Learned estimates of DFT results (not calculations):

Q: What does ML-r2SCAN give for tetragonal Rh4Cu3(001) surface [I4/mmm, tetragonal]?
A: The work function is 4.56 eV.

Task: estimate the ML-HSE06 result for monoclinic Sr(Sb3)I(011) surface [P21/m, monoclinic] (from the bulk band edges).
Answer: valence band maximum below the vacuum level 4.75 eV

Task: estimate the ML-r2SCAN result for tetragonal LaCuP [I41md, tetragonal].
Answer: electrical resistivity at 300 K 76 micro-ohm cm

Task: estimate the ML-r2SCAN result for rhombohedral MgSc2Se4 [R3m, rhombohedral].
Answer: mean κ_lat at 300 K with no phonon–isotope scattering (r2SCAN phonon BTE) 6.3 W m⁻¹ K⁻¹

Task: estimate the ML-r2SCAN result for cubic MgBaNiAu [F-43m, cubic].
Answer: shear modulus G 14.3 GPa

Task: estimate the ML-r2SCAN+rVV10 result for RhWMg6 [C2/m].
Answer: estimated bandgap 0.00 eV

Task: estimate the ML-r2SCAN+rVV10 result for melt-quenched amorphous B2O3–MgO–La2O3–Nb2O5 (38.9 mol% B2O3, 41.3 mol% MgO, 14.3 mol% La2O3, 5.6 mol% Nb2O5) (remark: a learned potential made the glass).
Answer: E 75 GPa

Task: estimate the ML-r2SCAN+rVV10 with HSE06 band edges result for the orthorhombic Sn2S3(001)/orthorhombic LaOS(201) interface.
Answer: valence band step from LaOS to Sn2S3 -0.15 eV